Surrogate-model predictions

| Formula | Theory | Remark | Work of separation [J/m²] |
|---|---|---|---|
| I4/mmm Bi2O2Se(101) on F-43m GaP(111)B | ML-r2SCAN+rVV10 | - | 1.2 |
| hexagonal Nd(0001)/orthorhombic NiGe(001) | ML-r2SCAN+rVV10 | - | 2.92 |
| cubic LuNiSb(110)/monoclinic HfSe3(10-1) | ML-r2SCAN+rVV10 | - | 1.78 |
| P4/mmm FePt(100) on Fm-3m Co2MnGe(100) | ML-r2SCAN+rVV10 | - | 5.18 |
| Cmcm CaTi2O4(001) on I41/amd YVO4(110) | ML-r2SCAN+rVV10 | this method failed a lab check: work of separation | 1.33 |
| monoclinic Co2Al9(001)/cubic FeCo(110) | ML-r2SCAN+rVV10 | - | 3.89 |
| TaN(10-10) [P-62m]/fcc Pb(100) | ML-r2SCAN+rVV10 | - | 2.1 |
| hexagonal MoC(10-11)/orthorhombic TiSi(110) | ML-r2SCAN+rVV10 | - | 3.83 |
| monoclinic Pd7Se2(001)/cubic LaPd3(100) | ML-r2SCAN+rVV10 | - | 2.7 |
| tetragonal NbTe4(110)/rhombohedral CuRhO2(10-14) | ML-r2SCAN+rVV10 | this method failed a lab check: work of separation | 0.92 |
| hexagonal Be(0001)/hexagonal TiB2(10-12) | ML-r2SCAN+rVV10 | - | 3.03 |
| R-3m NaInSe2(10-11) on P-3m1 Pr2O3(01-11) | ML-r2SCAN+rVV10 | - | 0.9 |